Learned estimates of DFT results for real and hypothetical materials.

crystal	symmetry	system	theory	remark	(+/0) charge transition level above the VBM [eV]
La₃Cu₃Bi₄	I4̄3d, no. 220	Si(Cu)	ML-r²SCAN+rVV10 with HSE06 band edges	further charges may be stable	0.51
NaSnO(AsO₄)	C2/c, no. 15	Sn(Na)	ML-HSE06 hybrid DFT	further charges may be stable	3.93
Ca₂PdO₄	Pbam, no. 55	Nd(Ca)	ML-r²SCAN with HSE06 band edges	further charges may be stable; 4f levels left out	1.69
Zn₂SnSiP₄	I4̄, no. 82	Sb(Sn)	ML-r²SCAN with HSE06 band edges	further charges may be stable	1.48